Estimates for ideal, clean interfaces

crystal & functional & remark & interfacial work of separation [J/m^2] \\
\hline
Pm-3m RuAl(110) on P42/mnm CrO2(110) & estimated r2SCAN+rVV10 & - & 2.35 \\
hexagonal nickel arsenide (101̄0)/cubic LaMg₂(110) interface & estimated r2SCAN+rVV10 & - & 2.8 \\
P63/mmc V2AlC(0001) on P63/mmc BaAgSb(0001) & estimated r2SCAN+rVV10 & this method failed a lab check: work of separation & 0.82 \\
P63mc MgTe(10-10) on Pbcm PbO(100) & estimated r2SCAN+rVV10 & - & 0.26 \\
P6/mmm AlB2(0001) on R-3 Pd20Te7(11-20) & estimated r2SCAN+rVV10 & - & 3.49 \\
tetragonal Y₂BiO₂(103)/cubic silver(111) interface & estimated r2SCAN+rVV10 & - & 1.15 \\
cubic lanthanum tristannide (111)/rhombohedral antimony telluride (0001) interface & estimated r2SCAN+rVV10 & this method failed a lab check: work of separation & 0.55 \\
Fm-3m KI(100) on R-3c AlF3(01-12) & estimated r2SCAN+rVV10 & - & 0.4 \\
orthorhombic CaTi₂O₄(001)/monoclinic yttrium disilicate (010) interface & estimated r2SCAN+rVV10 & this method failed a lab check: work of separation & 1.73 \\
film of cobalt aluminide (110) on TaN-terminated tantalum nitride (101̄1) (tungsten carbide structure) & estimated r2SCAN+rVV10 & this method has passed no lab check, and failed one on pairs that react & 3.42 \\
In(101) on TiSi2(001) (C49 structure) & estimated r2SCAN+rVV10 & this method has passed no lab check, and failed one on pairs that react & 1.45 \\
tetragonal Ti₅Si₄(101)/tetragonal manganese(II) fluoride (110) interface & estimated r2SCAN+rVV10 & this method failed a lab check: work of separation & 1.63 \\
tetragonal pentatantalum trisilicide (110)/orthorhombic silver thiophosphate (010) interface & estimated r2SCAN+rVV10 & this method failed a lab check: work of separation & 2.87 \\
hexagonal titanium silicon carbide (0001)/cubic platinum(111) interface & estimated r2SCAN+rVV10 & - & 6.13 \\
monoclinic arsenic telluride (001)/cubic lead sulfide (111) interface & estimated r2SCAN+rVV10 & - & 0.39 \\
cubic TmAu(110)/orthorhombic Ag₃Sn(001) interface & estimated r2SCAN+rVV10 & - & 2.14 \\
cubic copper(110)/monoclinic barium bismuthate (101̄) interface & estimated r2SCAN+rVV10 & this method failed a lab check: work of separation & 2.08 \\
monoclinic bismuth vanadate (010)/orthorhombic zirconia(100) interface & estimated r2SCAN+rVV10 & - & 2.21 \\
hexagonal praseodymium(0001)/cubic thallium hexachloroplatinate (110) interface & estimated r2SCAN+rVV10 & this method failed a lab check: work of separation & 2.58 \\
cubic terbium monotelluride (100)/cubic Ti₃AlN(100) interface & estimated r2SCAN+rVV10 & - & 1.4 \\
orthorhombic nickel monoboride (110)/tetragonal Pd₄Se(100) interface & estimated r2SCAN+rVV10 & - & 3.58 \\
P6/mmm ZrB2(0001) on P21/c Pd7Se2(100) & estimated r2SCAN+rVV10 & - & 4.27 \\
R-3m B(11-20) on Pmc21 ScAlN2(110) [wurtzite (10-10)] & estimated r2SCAN+rVV10 & - & 4 \\
orthorhombic hafnium monosilicide (110)/orthorhombic Sr₂GeSe₄(010) interface & estimated r2SCAN+rVV10 & this method failed a lab check: work of separation & 1.02 \\